Every entry in this file is a machine-learned estimate of what the listed functional would return, not a calculated or measured result. Some random noise has been added.

System: S occupying one Si site where Y2C (relaxed from COD 1531888) meets Si(001) (remark: an idealized interface); functional: ML-predicted r2SCAN; segregation energy (final minus initial energy as the dopant leaves the semiconductor interior for the best interface site): -5.07 eV.
If ML-predicted r2SCAN is used for Y3Si5 on SiGe(001) with the As_Si substitutional defect at the interface (remark: an idealized interface), the resulting segregation energy per dopant atom is -1.1 eV.
Method: ML-predicted r2SCAN; property: energy of segregation (dopant at the optimal interface site minus dopant in the semiconductor); structure: Cl at an interstitial site at the buried interface of HfMo2-covered Si(001) (remark: an idealized interface); value: -4.2 eV.
The predicted interface segregation energy for a single B interstitial at the interface that Si(110) forms with TaNi2Ga (relaxed from COD 1522471) (remark: an idealized interface), using ML-predicted r2SCAN, is -3.52 eV.
The ML-predicted r2SCAN functional places the minimum segregation energy (interface minus semiconductor interior, at the most favourable site) for Bi substituting for Si at the interface of Si(110) with an overlayer of Pd (remark: an idealized interface) at about -1.86 eV.
In ML-predicted r2SCAN, the interfacial segregation energy (energy at the preferred interface site, taking the semiconductor interior as zero) associated with an extra C atom between lattice sites at the junction of YSb and Si(111) (remark: an idealized interface) is -2.6 eV.
In the ML-predicted r2SCAN description of the Li/Si(111) heterointerface hosting one Sc atom in an interstitial position (remark: an idealized interface), the interfacial segregation energy is -0.9 eV.
Applied to Mn at an interstitial site located at the Si(001)/amorphous Sc0.6La0.4O1.5 boundary (remark: an idealized interface; a learned potential made the glass), ML-predicted r2SCAN gives the minimum segregation energy (interface minus semiconductor interior, at the most favourable site) as -0.06 eV.
Note that the ML-predicted r2SCAN dopant segregation energy (best interface site relative to the semiconductor interior, negative if the interface is preferred) for a substitutional Sb atom located at the Si(001)/Cr boundary (remark: an idealized interface) is -0.4 eV.
Note that the ML-predicted r2SCAN energy of segregation (dopant at the optimal interface site minus dopant in the semiconductor) for an interstitial B atom where Mo2B meets Si(001) (remark: an idealized interface) is -3.3 eV.
With exchange and correlation described by ML-predicted r2SCAN, the dopant segregation energy (positive if the dopant prefers the semiconductor interior to every interface site) for substitutional Sb on the Si site located at the Si(001)/Ti2Ga3 boundary (remark: an idealized interface) is -0.92 eV.
In this work, the minimum segregation energy (interface minus semiconductor interior, at the most favourable site) for a single Zn atom replacing Si at an interface site in the Au/SiGe(001) stack (remark: an idealized interface) at the ML-predicted r2SCAN level is -0.58 eV.
For a single Sn atom replacing Si at the Si(111) face beneath a layer of Ga (remark: an idealized interface), the ML-predicted r2SCAN segregation energy per atom (most stable interface position minus a position inside the semiconductor) is -0.3 eV.
Going by ML-predicted r2SCAN, the dopant segregation energy for one Te atom in place of a host Si atom sitting between the HfMo2 film and the Si(001) surface (remark: an idealized interface) should be -3.1 eV.
